Surrogate-model predictions

- wurtzite ZnO (space group P63mc), Ca on Zn's site next to interstitial vanadium (V, which isn't a vacancy): ML-estimated HSE06 (remark: shallow levels aren't counted) (2+/3+) CTL above the VBM 1.19 eV
- wurtzite GaN, F on N's site next to interstitial Ga: ML-estimated HSE06 (remark: shallow levels aren't counted) +3/+1 ionization level above the VBM 1.95 eV
- silicon, N at a site normally held by Si directly beside Pd occupying one Si site: ML-HSE06 (remark: shallow levels aren't counted) ε(+1/0) referenced to the valence band edge 0.42 eV
- monoclinic HfO2, In on Hf's site next to a vacancy of Hf: surrogate HSE06 (remark: shallow levels aren't counted) thermodynamic charge transition level (0/-1) from the valence band 1.14 eV
- wurtzite AlN (space group P63mc), O at an interstitial site with a single Se atom replacing N as its nearest neighbour: estimated HSE06 (remark: shallow levels aren't counted) thermodynamic charge transition level (+1/-1) from the valence band 2.6 eV
- rutile GeO2, nearest-neighbor pair of N on the O site and Fe replacing a Ge atom: surrogate HSE06 (remark: shallow levels aren't counted) +5/+4 charge-state transition energy above the VBM 0 eV
- monoclinic ZrO2, single H interstitial adjacent to the Si_Zr substitutional defect: surrogate HSE06 (remark: shallow levels aren't counted) position of the +1/-1 level above the VBM 3.61 eV
- diamond (C), N on C's site next to interstitial Mn: surrogate HSE06 (remark: shallow levels aren't counted) transition level above valence band (+2/+1) 1.04 eV
- Si2N2O (space group Cmc21), As_O-F_O complex: surrogate HSE06 (remark: shallow levels aren't counted) ε(0/-2) referenced to the valence band edge 4.39 eV
- 4H-SiC, complex of oxygen at a carbon site and zinc replacing a carbon atom: ML-predicted HSE06 (remark: shallow levels aren't counted) +1/0 level relative to the VBM 0.95 eV
- GaSb-I, F on Sb's site next to interstitial Cu: surrogate HSE06 (remark: shallow levels aren't counted) thermodynamic +1/-1 level above the valence band 0.37 eV
- InGaZnO4 (space group P2/m), Al on Zn's site next to As on O's site, an ordered alloy: ML-estimated HSE06 (remark: shallow levels aren't counted) ε(+2/+1) − E_V 1.41 eV
- β-Si3N4, nearest-neighbor pair of a Sr atom occupying a Si site and Lu at a Si site: ML-HSE06 (remark: shallow levels aren't counted) ε(+2/+1) above the valence band maximum 0.12 eV
- hexagonal La2O3 (space group P-3m1), Ti_La substitutional defect directly beside Nb substituting for La: surrogate HSE06 (remark: shallow levels aren't counted) -2/-3 thermodynamic level (from VBM) 5.07 eV
- zinc-blende InP, Ga on P's site next to interstitial N: surrogate HSE06 (remark: shallow levels aren't counted) E(+1/0) − E_VBM 0.68 eV
- c-In2O3, K occupying one In site with Fe substituting for In as its nearest neighbour: ML-HSE06 (remark: shallow levels aren't counted) +2/+1 level, VBM-referenced 0.12 eV